Calculated results with some random noise added

{"formula": "silicon", "case": "first-neighbour pair formed by an extra N atom between lattice sites and C at a site normally held by Si", "xc": "approximate HSE06", "fixed-charge binding energy for C_Si(0) + N_i(0) → C_Si–N_i(0) [eV]": 1.17}